Note: every value here is a machine-learned estimate of the named method's result; none was calculated or measured. Some random noise has been added.

Going by ML-predicted r2SCAN+rVV10, the relaxed film-substrate work of separation for the Pt(001)-on-SrF2(111) (fluorite structure) interface carrying F at a dose of 8.7e14 cm^-2 (remark: this method failed a lab check: a work of adhesion's change between two substrates) should be 0.69 J/m2.
For a layer of Sr(001) on a substrate of Ti-ended Ti5Si3(0001) (Mn5Si3 structure) with a sheet density of 9.1e14 Cr atoms per cm² sandwiched between them (remark: this method has passed no lab check, and failed one on pairs that react), ML-predicted r2SCAN+rVV10 gives the relaxed separation work (lower of the values for leaving the impurity on the film or on the substrate) as 1.82 J/m².
Q: What is the ML-predicted r2SCAN relaxed separation work (lower of the values for leaving the impurity on the film or on the substrate) for TiAl(101) on polar orthorhombic hafnia-type HfO2(110) with Ti at a dose of 4.8e14 cm^-2 trapped beneath the film (remark: not checked against measurements)? A: 2.3 J/m2.
ML-predicted r2SCAN | the In(101)/TaN(110) (rock salt structure) interface after the addition of 7.3e14 C atoms per square centimetre (remark: not checked against measurements) | relaxed adhesion energy (work per area to split the interface, minimized over which surface keeps the impurity) | about 1.6 J/m2
We report the ML-predicted r2SCAN impurity-modified work of separation for a layer of Pt(001) on a substrate of RuO2(101) (rutile structure) with P impurities at 1.0e15 cm⁻² sandwiched between them (remark: not checked against measurements) as about 1.7 J/m².
Property: interfacial work of separation (both surfaces relaxed, impurity retained by the one that binds it more strongly); system: an interface holding a sheet density of 1.4e15 N atoms per cm² between Na(110) and baddeleyite-type ZrO2(111) (remark: this method failed a lab check: a work of adhesion's change between two substrates); ML-predicted r2SCAN+rVV10 value: about 0.8 J/m².
The value we adopt for the ML-predicted r2SCAN+rVV10 work of separation after relaxation of Au(111)/rutile-type RuO2(110) with 2.6 S atoms per square nanometre between film and substrate (remark: this method has passed no lab check, and failed one on pairs that react) is 1.2 J/m2.
Using ML-predicted r2SCAN+rVV10, we find that the work of separation for an overlayer of Ti(0001) on rutile-type SnO2(110) with Cl at 0.92 monolayer coverage at the buried interface (remark: this method failed a lab check: a work of adhesion's change between two substrates) is about 1.16 J/m2.
ML-predicted r2SCAN+rVV10 predicts the relaxed work of separation (cost per unit area of detaching the film, with the impurity on the more favourable face) for Cu(001) in contact with Al-ended 211 MAX-type V2AlC(0001) across an interface containing 6.0e14 atoms/cm² of Mg (remark: this method has passed no lab check, and failed one on pairs that react) to be about 1.8 J/m².
Here the relaxed film-substrate work of separation for Tl(0001)/ZrC(001) (rock salt structure) with B at 14.0 atoms per nm² between film and substrate (remark: not checked against measurements) is given by ML-predicted r2SCAN as 0.7 J/m².
Within ML-predicted r2SCAN, the work of adhesion (energy per area to part the interface into relaxed surfaces, leaving the impurity where the energy is lower) for Cu(111) deposited over 1.2e15 atoms/cm² of B on X1 oxyorthosilicate-type La2SiO5(100) (remark: not checked against measurements) comes to 0.9 J/m².
The work of separation (relaxed separated slabs minus the joined interface, per unit area, with the impurity on its preferred side) that ML-predicted r2SCAN+rVV10 assigns to an interface holding 1.2e15 atoms/cm² of B between TiAl(101) and Hf-ended SrHfO3(101) (orthorhombic perovskite structure) (remark: this method failed a lab check: a work of adhesion's change between two substrates) is about 1.6 J/m².
The work of separation after relaxation that ML-predicted r2SCAN assigns to an overlayer of K(110) on Ta-ended tungsten carbide-type TaN(0001) with 2.50 ML of Cl at the buried interface (remark: not checked against measurements) is 0.1 J/m².
